Formula	Space group	Functional	Bulk resistivity at room temperature [μΩ·cm]
Ir$_2$TaGa	Fm-3m	ML-PBEsol	74
Ta$_3$Se	Pm-3n	ML-PBEsol	39
Ta2OsC	P63/mmc	ML-r2SCAN	33
V$_4$CuN$_3$	P4mm	ML-r2SCAN	51
SrZn2	Fd-3m	ML-PBEsol	27
VGa$_2$	P4/mmm	ML-r2SCAN	22
SmPdGa$_5$	P4/mmm	ML-r2SCAN	18
K$_3$Sr$_3$Zn	Imm2	ML-PBEsol	25
Sc$_8$Ni$_3$B$_{24}$Pd	Cm	ML-r2SCAN	39
Sr$_2$PdMgAs$_2$	Cm	ML-PBEsol with spin–orbit coupling	87
ZrBi	P4/nmm	ML-r2SCAN	33
La$_4$CoAu	C2/c	ML-r2SCAN	194